Estimates, from a fitted model

# ML-estimated refractive index; ML-estimated bulk modulus [GPa]; ML-estimated polycrystalline Young's modulus [GPa]
B0.09Ga0.91As [F-43m] | 3.4, 79, 116
CsLiI2 [P4/nmm] | 1.8, 13.4, 17.6
H2Fe2(SeO4)3 | 1.9, 43.3, 67
SrSe3Ge | 2.5, 34.5, 43.3
GaH3N2 | 1.7, 35.2, 63
H4CdBr3N | 1.8, 15.4, 19.6
CaIrS3 | 3.3, 90, 115
NaLiSc3SiHO8 | 1.8, 100, 147
Zn0.986Ga0.1295Sb0.1295Te0.755 | 3.1, 48.0, 60
K3ReBr7 | 1.8, 13.9, 17.0
BaSb2Cl8 | 1.9, 19.1, 22.0
CdIn6Te10 | 3.0, 27.2, 34.8
CaSn(BiO3)2 | 2.3, 98, 121
CuC2N2 | 1.8, 26.7, 23.7
MnF4(ClO)2 [C2/m] | 1.7, 15.8, 23.2
KSi4H4BrN2O3 [P21/c] | 1.6, 19.9, 33.4
Na2CaS1.98Se0.02O8 | 1.5, 44.9, 58
Rb5Zr3F22 | 1.5, 19.7, 29.4
Cs2NiW2O14H12 | 1.7, 25.0, 31.9
K2Cd2FeReH16 | 1.8, 22.1, 33.7
Sn0.97Ge0.03O | 2.7, 33.6, 62
NH4NiF3 | 1.5, 34.5, 56
Mg0.056Hf0.056Ga0.6216Al0.2664N | 2.3, 187, 247
Na6S2BrO8F | 1.5, 40.5, 45.9